Estimates, from a fitted model

# ML-estimated characteristic Debye temperature [K]; ML-estimated hardness [HV]
Pr0.98In0.1215Sb0.6885Te1.21, 213 257
NdMo6S8, 335 500
La2Mn25O12 [Pbam], 432 780
LaFeAsS, 302 356
CeV12, 320 455
YRh3, 297 301
GeGdSi, 305 400
Ge7Sb3, 259 346